Machine-learning estimates for materials that may not exist (not calculations)

Na3ThF7 (Cm, no. 8) by ML-r2SCAN => mh 8.4 m₀
Fr2ThI6 (Fm-3m) by ML-r2SCAN+rVV10 => mh 1.28 m₀
Ba2P2O7 (C2/m, no. 12) by ML-r2SCAN => mh 2.99 m₀
Ge12H10Br2HgN2O4 (P-1, no. 2) by ML-r2SCAN+rVV10 => mh 1.81 m₀